Machine-learning estimates for real and hypothetical materials (not calculations)

According to ML-DD-r2SCANH with spin-orbit coupling, Sr2Ga2S5 (P-3m1) has a DD-r2SCANH minimum direct gap minus fundamental gap of 0.000 eV. According to ML-DD-r2SCANH with spin-orbit coupling, Tl6V2GeTe8O (P-1) has a DD-r2SCANH minimum direct gap minus fundamental gap of 0.094 eV. According to ML-DD-r2SCANH with spin-orbit coupling, As3SbS6 (P21/m) has a DD-r2SCANH minimum direct gap minus fundamental gap of 0.077 eV. According to ML-DD-r2SCANH with spin-orbit coupling, K2MnN3 (Cmcm) has a DD-r2SCANH minimum direct gap minus fundamental gap of 0.039 eV. According to ML-DD-r2SCANH with spin-orbit coupling, K3TaNb2(BO3)6 (P-1) has a DD-r2SCANH minimum direct gap minus fundamental gap of 0.036 eV. According to ML-DD-r2SCANH with spin-orbit coupling, CsRbTh2Ge2P6 (C2) has a DD-r2SCANH minimum direct gap minus fundamental gap of 0.083 eV. At the ML-DD-r2SCANH with spin-orbit coupling level, Y3Nb3Ge2Se13 (P2_1) shows a DD-r2SCANH minimum direct gap minus fundamental gap of 0.047 eV. According to ML-DD-r2SCANH with spin-orbit coupling, KBe4Hg3SbAs5P3 (P4/mmm) has a DD-r2SCANH minimum direct gap minus fundamental gap of 0.035 eV. According to ML-DD-r2SCANH with spin-orbit coupling, Ba2GaTaO6 (I4/m) has a DD-r2SCANH minimum direct gap minus fundamental gap of 0.013 eV. At the ML-DD-r2SCANH with spin-orbit coupling level, Cd2Sb3Cl (C2/c) shows a DD-r2SCANH minimum direct gap minus fundamental gap of 0.259 eV. According to ML-DD-r2SCANH, K2Hf2O5 (C2/m) has a DD-r2SCANH minimum direct gap minus fundamental gap of 0.037 eV. At the ML-DD-r2SCANH with spin-orbit coupling level, Sr4Nd4Ga3AlO16 (C2) (remark: 4f levels left out) shows a DD-r2SCANH minimum direct gap minus fundamental gap of 0.037 eV.